ML estimates for real and hypothetical materials (not simulated directly).

[ML-DFT-PBEsol] Sc₂TiPtC₃ (Immm, #71): shear modulus μ = 112 GPa